These calculated values have been blurred a little, so none is exact.

Within the approximate hybrid DFT (HSE06) approximation, the transition level ε(1+/2-) measured from the VBM for C on O's site next to Hf on Zr's site in monoclinic ZrO2 (P21/c) takes the value about 2.4 eV.
Property: transition level ε(1+/0) measured from the VBM; system: Sc on Hf's site next to Y on Zr's site in HfZrO4 (Pc, an ordered alloy) (remark: the host may rearrange around Sc_Hf–Y_Zr(+1)); approximate DFT (r2SCAN) value: 0.1 eV.
The approximate DFT (r2SCAN) prediction for the transition level ε(3+/2+) measured from the VBM of F on O's site next to Mo on In's site in bixbyite In2O3 (Ia-3) is about 1.68 eV.
When N at the O position complexed with F at the O position in A-type La2O3 is treated with approximate hybrid DFT (HSE06), the transition level ε(0/2-) measured from the VBM is 5.27 eV.
Approximate PBE0 puts the transition level ε(2-/3-) measured from the VBM for Ti at the Hf position complexed with Si at the Hf position in ferroelectric orthorhombic HfO2 at about 5.65 eV.
Approximate hybrid DFT (HSE06) predicts the transition level ε(3+/1+) measured from the VBM for La on Zr's site next to N on O's site in ZrSiO4 (I41/amd) (remark: La_Zr–N_O(+3) may not be converged; the host may rearrange around La_Zr–N_O(+3)) to be about 0.55 eV.
For a system consisting of an interstitial F atom complexed with Si at a substitutional site in diamond-cubic Ge, the approximate hybrid DFT (HSE06) transition level ε(1+/1-) measured from the VBM is -0.17 eV.
The approximate DFT (r2SCAN) result for the transition level ε(0/2-) measured from the VBM of N at the O position complexed with F at the O position in cubic Y2O3 (No. 206) is about 4.9 eV.
In the approximate DFT (r2SCAN) description of a C vacancy complexed with Cl at the C position in 4H-SiC (remark: Cl_C–v_C(0) has rearranged away from the named sites; Cl_C–v_C(-1) has rearranged away from the named sites), the transition level ε(0/1-) measured from the VBM is 2.3 eV.
Entry for Hf at the La position complexed with Al at the La position in hexagonal La2O3: approximate PBE0 transition level ε(1+/1-) measured from the VBM = about 5.07 eV.
The approximate PBE0 number for the transition level ε(0/1-) measured from the VBM of C at the N position in sinoite (Si2N2O) is 3.45 eV.
For Mg at the In position complexed with C at the O position in c-In2O3 (remark: C_O–Mg_In(+5) may not be converged; C_O–Mg_In(+3) has rearranged away from the named sites), the transition level ε(5+/3+) measured from the VBM expected from approximate hybrid DFT (HSE06) is 1.68 eV.
For reference, the approximate hybrid DFT (HSE06) transition level ε(1+/0) measured from the VBM for Al on Ti's site next to Mg on Ti's site in anatase TiO2 (I41/amd) (remark: the host may rearrange around Al_Ti–Mg_Ti(+1); a lower state of Al_Ti–Mg_Ti(+1) may be missing; the host may rearrange around Al_Ti–Mg_Ti(0)) is 1.20 eV.
Next is As at a substitutional site complexed with Al at a substitutional site in cubic diamond (C) (remark: at or just beyond a band edge in HSE06), where approximate hybrid DFT (HSE06) puts the transition level ε(0/2-) measured from the VBM at 5.5 eV.
With the approximate hybrid DFT (HSE06) functional, the transition level ε(1-/2-) measured from the VBM for Ta at the Hf position complexed with Si at the Hf position in ferroelectric orthorhombic HfO2 works out to 4.61 eV.
The transition level ε(0/1-) measured from the VBM obtained with approximate hybrid DFT (HSE06) for Zr at the Al position complexed with Cl at the O position in alpha-Al2O3 (remark: Cl_O–Zr_Al(-1) has rearranged away from the named sites; the host may rearrange around Cl_O–Zr_Al(-1)) is about 7.5 eV.
